Source of all values: a machine-learned model estimating the named method's output, not calculations or measurements. Some random noise has been added.

Modelling the lithium interstitial bound to the GaV complex in diamond cubic Si (Fd-3m) (remark: all defects neutral) with surrogate HSE06, one finds that the interstitial trapping energy is 1.54 eV.
Using surrogate HSE06, we find that the E_bind for neutral pair from neutral constituents (> 0 is attractive) for the cadmium-iron pair (Cd_{In}–Fe_{i}) in CuAu-I ordered In0.5Ga0.5As (chemically ordered alloy) is 1.3 eV.
The surrogate r2SCAN data give the interfacial segregation energy for the hafnium interstitial at the buried interface of ScGa3-covered Si(110) (remark: an idealized interface) as about -2.8 eV.
Note that the surrogate HSE06 pair binding energy (positive = bound) for neutral pair from neutral constituents for a nearest-neighbor W_{i}–Zr_{i} pair in silicon-I is 1.1 eV.
For the dopant-decorated vacancy SeV in diamond-cubic Ge (Fd-3m) after capturing the tantalum interstitial, the incremental binding energy (separate cluster and interstitial minus the combined complex, all neutral) at the surrogate HSE06 level of theory is about 2.8 eV.
The work of adhesion (energy per area to part the interface into relaxed surfaces, leaving the impurity where the energy is lower) that surrogate r2SCAN+rVV10 assigns to an overlayer of In(101) on Sr-terminated SrVO3(001) with 9.6e14 boron atoms per square centimetre at the buried interface (remark: this method has passed no lab check, and failed one on pairs that react) is 0.96 J/m^2.
The surrogate HSE06 prediction for the pair binding energy (isolated defects minus complex) for neutral defects of Ca incorporated on the Si sublattice next to Sc incorporated on the Zr sublattice in zircon-type ZrSiO₄ is 0.88 eV.
Property: pair binding energy (neutral defects, positive if bound); system: Br on Ge's site next to Fe on Ge's site in diamond-cubic Ge (Fd-3m); surrogate HSE06 value: about 1.75 eV.
